A fitted model's guesses for possibly hypothetical materials

Calculations on Ta8V4C15 (I4/m) with ML-DFT-r2SCAN yield an imaginary part of the dielectric function at 633 nm of 18.0. Calculations on LaCo2P4 (I4/mmm) with ML-DFT-r2SCAN yield an imaginary part of the dielectric function at 633 nm of 15.6. With ML-DFT-r2SCAN, we obtain for Zr12U2Ti3Si6 (P2) an imaginary part of the dielectric function at 633 nm of 22.9. With ML-DFT-r2SCAN, we obtain for Pt2Cd3In2 (P6_3/mmc) an imaginary part of the dielectric function at 633 nm of 10.7. With ML-DFT-r2SCAN, we obtain for Pd2Te (Cmcm) an imaginary part of the dielectric function at 633 nm of 15.4. With ML-DFT-r2SCAN, we obtain for ScAg14Sn3Ge6 (C2) an imaginary part of the dielectric function at 633 nm of 22.6. Calculations on ZrTa2Pt (Pmma) with ML-DFT-r2SCAN yield an imaginary part of the dielectric function at 633 nm of 27.9. Calculations on Pd3Au12Si (P4/mmm) with ML-DFT-r2SCAN yield an imaginary part of the dielectric function at 633 nm of 13.6. Calculations on Fe8Si6Ir9Rh10 (R3m) with ML-r²SCAN+rVV10 yield an imaginary part of the dielectric function at 633 nm of 29.3. Calculations on HfMnSb2 (P4/mmm) with ML-DFT-r2SCAN yield an imaginary part of the dielectric function at 633 nm of 19.2. With ML-DFT-r2SCAN, we obtain for Y2IrPC (P4/mmm) an imaginary part of the dielectric function at 633 nm of 11.2. With ML-DFT-r2SCAN, we obtain for Sr2Ca4Mg6Pt3 (Cmcm) an imaginary part of the dielectric function at 633 nm of 8.5. With ML-DFT-r2SCAN, we obtain for BaLa4 (C2/m) an imaginary part of the dielectric function at 633 nm of 19.9. Calculations on La8YHfGe6 (Cm) with ML-DFT-r2SCAN yield an imaginary part of the dielectric function at 633 nm of 18.4. With ML-DFT-r2SCAN, we obtain for CrAl15C12 (R3m) an imaginary part of the dielectric function at 633 nm of 2.1. With ML-DFT-r2SCAN, we obtain for Sc8RuZn2 (C2/m) an imaginary part of the dielectric function at 633 nm of 18.4. With ML-DFT-r2SCAN, we obtain for Y5Sn2As (I4/mcm) an imaginary part of the dielectric function at 633 nm of 14.3. Calculations on Sn2Bi3As (Cmcm) with ML-r²SCAN+rVV10 yield an imaginary part of the dielectric function at 633 nm of 21.3. Calculations on Sr3Pt2Sn4 (C2/m) with ML-DFT-r2SCAN yield an imaginary part of the dielectric function at 633 nm of 16.2. With ML-DFT-r2SCAN, we obtain for La2Al8Ga2PdAu7 (P-6) an imaginary part of the dielectric function at 633 nm of 16.9. Calculations on Mg4Ni3Sb8 (I-42m) with ML-r²SCAN+rVV10 yield an imaginary part of the dielectric function at 633 nm of 12.1. With ML-DFT-r2SCAN, we obtain for BaMgAu2Sn (I-4m2) an imaginary part of the dielectric function at 633 nm of 18.8. Calculations on Gd2Hf4Zn3Os3Rh2 (I4/mmm) with ML-DFT-r2SCAN yield an imaginary part of the dielectric function at 633 nm of 20.4. With ML-DFT-r2SCAN, we obtain for PrNi4Ru12 (Im-3) an imaginary part of the dielectric function at 633 nm of 40.3.